| crystal | space group | case | theory | remark | result |
|---|---|---|---|---|---|
| Ba3MgNb2O9 (11-20)/rhombohedral BaTiO3 (11-20) interface | - | - | ML-r2SCAN+rVV10 with HSE06 band edges | - | valence band discontinuity ΔE_v (positive if higher in Ba3MgNb2O9) -0.16 eV |
| P4/nmm PbBrF(001) on R-3c Al2O3(01-12) | - | - | ML-r2SCAN+rVV10 with HSE06 band edges | - | valence band discontinuity ΔE_v (positive if higher in PbBrF) 0.46 eV |
| 1L-HfSe2 on an AuAl2 (111) electrode | - | - | ML-r2SCAN+rVV10 with HSE06 band edges | this method failed a lab check | φ_Bn 0.21 eV |
| hexagonal Ga | P63/mmc, #194 | dilute Al impurity | ML-r2SCAN+rVV10 | - | dissolution energy from the elemental solute 0.29 eV |